- calcium magnesium arsenide CaMg₂As₂ (P3̄m1), substitutional Se impurity at the As site (Se_As), in the growth limit that most favours this defect: ML-r2SCAN with HSE06 band edges (remark: further charges may be stable) defect formation energy at mid-gap 0.1 eV
- zinc manganese fluoride ZnMnF₅ (P2₁/c), at 300 kelvin: ML-r2SCAN+U monoisotopic lattice thermal conductivity 2.3 W m-1 K-1
- In0.8125Al0.1875P/Al0.125Ga0.875As0.1875Sb0.8125 on InP(110): ML-HSE06+SOC (remark: this method failed a lab check) band offset CBM(second layer) − CBM(first layer) 0.3 eV
- Ta₂C(011̄1)/Sb₂TeSe₂(0001) junction: ML-r2SCAN+rVV10 (remark: this method failed a lab check) work of separation (WoS) 1.3 J/m2
- Fe(110) bonded to SrMoO₄(112) (scheelite structure): ML-r2SCAN+rVV10 with HSE06 band edges electron barrier height 0.8 eV
- KTaO3/KTa0.75Sb0.25O3 on NaTa0.5Sb0.5O3(001): an ML model of a dielectric-dependent hybrid+SOC (remark: this method failed a lab check) band offset VBM(first layer) − VBM(second layer) 0.2 eV
- AuKLiNbSe₄ (Ama2): ML-HSE06 estimated energy band gap 2.3 eV
- magnesium nickel phosphide MgNi₄P₂ (P4₂/mnm): ML-r²SCAN bulk modulus B_0 178 GPa